Estimates, from a fitted model

Columns: ML-estimated fundamental gap [eV]; ML-estimated polycrystalline shear modulus [gigapascals]; ML-estimated Debye temperature [kelvin]; ML-estimated volume per atom [Å³]
Li2ZnSnO4 is 4.0 47 470 10.87
KCs2BiBr6 is 2.7 7.2 130 39.8
BaB4Se7 is 2.8 20 230 21.4
KYSe2 (#166) is 3.3 25 260 28.6
Tl0.008InCu0.88Ag0.092Te2 (#122) is 1.0 19 190 29.9
Ca3AgBi3Te6Se2 is 0.57 19 180 30.6
K0.03Cs0.97GdZnTe3 is 2.1 12 140 36.0
NaZn4P3 is 1.4 28 310 18.86
CsHoGeS4 is 3.2 14 200 27.3
RhO3 is 1.1 64 450 11.03
Ba2Ti4Cl2O9 is 3.4 40 380 15.04
CsDyF6K2 (#139) is 9.4 16 240 20.0
GaScO3 is 4.9 90 610 10.99
AgSb4As3F30 is 3.1 7.6 180 15.53
Sb1.9Ta0.1O3 is 3.0 24 270 16.51
Mn2CuFeO3S is 1.4 38 370 12.94
AgLaSiS3.9Te0.1 is 3.2 24 260 22.5
Ta0.9Co0.1O2 is 1.2 80 420 11.79
TlPbClO is 2.6 10 130 24.8
Dy2W2O7 is 0.40 80 410 12.37
Ce0.9Hf0.1O2 is 3.1 80 440 13.33
Rb3Ge3.2Sn0.8As is 1.0 11 170 33.2
Cs3TeF5 is 3.6 8 150 25.2
Ho2Li2SiSe6 is 2.4 24 230 23.1
SrSmCu0.9Ag0.1Te3 is 1.3 20 180 29.9
LiCdP0.92As0.08 is 1.3 39 360 18.84
BaPO3 is 6.6 28 320 16.57
Ba9Sn2Ge3Se19 is 2.0 16 180 30.8
Sm3Fe2Sb3Te6O6 is 0.46 24 210 21.6
Cs2CuCl1.1Br2.9 (#139) is 1.8 5.7 120 34.8
BaCeZn5As5 is 0.37 35 270 22.1
GdAs0.25V0.75O4 is 3.7 49 410 13.47